formula	space group	method	ρλ [×10⁻¹⁶ Ω m²]
La2GeRh	Cmcm	ML-r2SCAN+rVV10	22.4